a-Si0.59Y0.26Al0.15O1.013N0.522 by ML-r²SCAN with HSE06's shift (remark: a learned potential made the glass; this method failed a lab check) -> predicted band gap energy by the Tauc method 4.90 eV
a-(HfO2)0.644(Al2O3)0.111(ZrO2)0.2(SiO2)0.044 by ML-r²SCAN with HSE06's shift (remark: a learned potential made the glass; this method failed a lab check) -> predicted band gap energy by the Tauc method 5.44 eV
a-Ag28Ge23Te25S24 by ML-r²SCAN with HSE06's shift (remark: a learned potential made the glass; this method failed a lab check) -> predicted band gap energy by the Tauc method 0.73 eV
a-In32Se25S43 by ML-r²SCAN with HSE06's shift (remark: a learned potential made the glass; this method failed a lab check) -> predicted band gap energy by the Tauc method 1.64 eV
a-Al0.6Hf0.4O0.997N0.469 by ML-r²SCAN with HSE06's shift (remark: a learned potential made the glass; this method failed a lab check) -> predicted band gap energy by the Tauc method 4.11 eV
a-Ti52Ga12Ge18Se18 by ML-r²SCAN with HSE06's shift (remark: a learned potential made the glass; this method failed a lab check) -> predicted band gap energy by the Tauc method 2.61 eV
a-(Nb2O5)0.45(La2O3)0.229(B2O3)0.156(SiO2)0.165 by ML-r²SCAN with HSE06's shift (remark: a learned potential made the glass; this method failed a lab check) -> predicted band gap energy by the Tauc method 4.47 eV
a-(TiO2)0.824(Ga2O3)0.118(Bi2O3)0.059 by ML-r²SCAN with HSE06's shift (remark: a learned potential made the glass; this method failed a lab check) -> predicted band gap energy by the Tauc method 3.92 eV
a-(HfO2)0.74(Ta2O5)0.156(ZnO)0.104 by ML-r²SCAN with HSE06's shift (remark: a learned potential made the glass; this method failed a lab check) -> predicted band gap energy by the Tauc method 4.95 eV
a-(SiO2)0.907(Ga2O3)0.093 by ML-r²SCAN with HSE06's shift (remark: a learned potential made the glass; this method failed a lab check) -> predicted band gap energy by the Tauc method 5.71 eV
amorphous Hf61Al31Ge8 oxide by ML-r²SCAN with HSE06's shift (remark: a learned potential made the glass; this method failed a lab check) -> predicted band gap energy by the Tauc method 5.51 eV
amorphous Ge19Ga11Se30Te40 by ML-r²SCAN with HSE06's shift (remark: a learned potential made the glass; this method failed a lab check) -> predicted band gap energy by the Tauc method 0.84 eV
a-Sn40Te30Se30 (at.%) by ML-r²SCAN with HSE06's shift (remark: a learned potential made the glass; this method failed a lab check) -> predicted band gap energy by the Tauc method 0.60 eV
a-(SiO2)0.72(HfO2)0.28 by ML-r²SCAN with HSE06's shift (remark: a learned potential made the glass; this method failed a lab check) -> predicted band gap energy by the Tauc method 6.30 eV
a-(In2O3)0.818(HfO2)0.182 by ML-r²SCAN with HSE06's shift (remark: a learned potential made the glass; this method failed a lab check) -> predicted band gap energy by the Tauc method 2.27 eV
amorphous Si72B25Ac3 oxide by ML-r²SCAN with HSE06's shift (remark: a learned potential made the glass; this method failed a lab check) -> predicted band gap energy by the Tauc method 7.67 eV
a-Si0.56Al0.44O0.712N0.712 by ML-r²SCAN with HSE06's shift (remark: a learned potential made the glass; this method failed a lab check) -> predicted band gap energy by the Tauc method 5.06 eV
a-In19Ge54P27 by ML-r²SCAN with HSE06's shift (remark: a learned potential made the glass; this method failed a lab check) -> predicted band gap energy by the Tauc method 0.65 eV
a-Ge27Te65S8 by ML-r²SCAN with HSE06's shift (remark: a learned potential made the glass; this method failed a lab check) -> predicted band gap energy by the Tauc method 0.61 eV
a-Ge33Te22Se28S17 by ML-r²SCAN with HSE06's shift (remark: a learned potential made the glass; this method failed a lab check) -> predicted band gap energy by the Tauc method 1.05 eV
a-(ZnO)0.477(GeO2)0.269(WO3)0.218(Al2O3)0.036 by ML-r²SCAN with HSE06's shift (remark: a learned potential made the glass; this method failed a lab check) -> predicted band gap energy by the Tauc method 4.19 eV
amorphous Sn82Hf18 oxide by ML-r²SCAN with HSE06's shift (remark: a learned potential made the glass; this method failed a lab check) -> predicted band gap energy by the Tauc method 2.69 eV
a-Hf0.53Al0.47O0.559N0.804 by ML-r²SCAN with HSE06's shift (remark: a learned potential made the glass; this method failed a lab check) -> predicted band gap energy by the Tauc method 3.48 eV
amorphous Hf19Tb23Te54S4 by ML-r²SCAN with HSE06's shift (remark: a learned potential made the glass; this method failed a lab check) -> predicted band gap energy by the Tauc method 1.85 eV